| compound | symmetry | system | functional | remark | result |
|---|---|---|---|---|---|
| MgCO3 | R-3c | Ge on O's site | ML-HSE | further charges may be stable | acceptor ionization energy (0/1−) 4.8 eV |
| triclinic Al₃H₆C₃N₁₀O₈ | P-1, #2 | - | ML-r2SCAN+rVV10 | - | effective mass of electrons 18 m₀ |
| Al₂O₃–crystalline Ir₃Ru interface | - | - | ML-r²SCAN | a learned potential made the glass; this method failed a lab check | metal gate effective work function 5.3 eV |
| La on an InAs(001) substrate | - | - | ML-r²SCAN | - | interfacial energy per unit area (γ_int) -3.9 J m-2 |
| W2B on 3C-SiC(001) | - | - | ML-r2SCAN with HSE06 band edges | this method failed a lab check | n-type SBH 0.5 eV |
| orthorhombic La1 Tb5 | Pmmn, #59 | - | ML-r²SCAN | 4f levels left out | predicted electronic band gap 0.0 eV |
| (130) orthorhombic Ca2 Ga4 Mg1 Pd2 surface | Immm, #71 | - | ML-r²SCAN | - | r²SCAN adsorption energy of CO -0.9 eV |
| Ba4AlSi3 | Amm2 | (100) surface | ML-r²SCAN | - | surface energy per unit area 0.4 J m-2 |
| amorphous Si65Co16Sr11Al8 oxynitride with 47% N | - | - | ML-r2SCAN+rVV10 | a learned potential made the glass | Young's modulus of elasticity 130 GPa |
| rhombohedral Ba4 O6 Ru1 | R-3c, #167 | neutral O monovacancy (V_O), O-rich | ML-r²SCAN | - | E_form 4.7 eV |
| orthorhombic O4 Ti1 V2 | C222₁, #20 | Ti vacancy diffusion, ion charge: 2, path: the easiest | ML-r2SCAN+U on a learned potential's paths | - | migration barrier Em 1.5 eV |
| amorphous Y56Sb34La10 oxide | - | - | ML-r²SCAN | a learned potential made the glass | formation energy -3.0 eV per atom |
| BiHfBr7 | Pmc21 | (110) surface | ML-r2SCAN+rVV10 | - | E_vac − E_VBM 7.3 eV |
| Fm-3m LiBr(110) on Pm-3m SrTiO3(110) | - | - | ML-r2SCAN+rVV10 | this method failed a lab check | work of separation 1.1 J m-2 |
| tetragonal F4 Ga1 Sc5 | P4/mmm, #123 | - | ML-r²SCAN | - | K0 91 GPa |
| orthorhombic Ge1 P2 Ra1 | Cmce, #64 | - | ML-r²SCAN | - | predicted electronic band gap 1.0 eV |
| amorphous GaTbO3 on GaN | - | - | ML-r2SCAN with hybrid band edges | a learned potential made the glass; this method failed a lab check; 4f levels left out | conduction band offset (GaTbO₃ relative to GaN) 1.0 eV |
| tetragonal ordered Rb₀.₅Li₀.₅Br | P4/nmm, #129 | - | ML-r2SCAN+rVV10 | without LO-TO splitting | highest Γ-point phonon frequency 350 cm^-1 |
| CrCoB3 | Cmcm | (110) surface | an ML model of the study of adsorption in HSE06+D4 (starting from r2SCAN's structures) | - | energy change on hydrogen adsorption using the HSE06 hybrid functional with Grimme's D4 dispersion -0.7 eV |
| Ir(001) coating on W₂C(111) | - | - | ML-r2SCAN+rVV10 | this method failed a lab check | work of separation 4.9 J m-2 |
| amorphous SiO₂–Y₂O₃–Al₂O₃ (57.1 mol% SiO₂, 26.4 mol% Y₂O₃, 16.4 mol% Al₂O₃) | - | - | ML-r²SCAN | a learned potential made the glass | predicted bandgap with tail states 4.6 eV |
| (100) triclinic Al1 B1 Mg1 O2 S2 surface | P-1, #2 | from the bulk band edges | ML-HSE | - | E_vac − E_VBM 7.0 eV |
| SiO₂–Y₃Ir interface | - | - | ML-r²SCAN | a learned potential made the glass | unrelaxed Wad 2.8 J m-2 |
| orthorhombic Ag1 As2 In3 Se2 | Fmm2, #42 | - | ML-G0W0 with spin-orbit coupling | - | predicted electronic band gap 0.3 eV |
| BaAuGe | P213 | (111) surface | ML-r2SCAN+rVV10 | - | WF 3.2 eV |
| trigonal As6 Na3 Sb1 Se12 | P-3, #147 | neutral As monovacancy (V_As), As-rich | ML-r2SCAN+rVV10 | - | E_form 1.4 eV |
| PuNbO4 | C2/c | (100) surface | ML-r²SCAN | - | surface energy per unit area 1.0 J m-2 |
| monolayer SnS on Ru(0001) | - | - | ML-r2SCAN+rVV10 | - | work per unit area to rigidly separate the interface 2.3 J m-2 |
| SiN₀.₃₆O₁.₄₅/monolayer WS₂ stack | - | - | ML-r2SCAN with hybrid band edges | a learned potential made the glass; this method failed a lab check | conduction band offset (Si₁O₁.₄₅N₀.₃₆ relative to WS₂) 2.5 eV |
| amorphous Sb6S88Se6 | - | - | ML-r2SCAN+rVV10 | a learned potential made the glass | Young's modulus of elasticity 11 GPa |
| FrK2Ag3P2 | Pmm2 | - | ML-r2SCAN and r2SCAN+rVV10 | - | optical permittivity ε_opt 7.0 |
| Rh | Fm-3m | dilute Si solute | ML-r²SCAN | - | solution energy E_sol (elemental solute reference) -1.6 eV |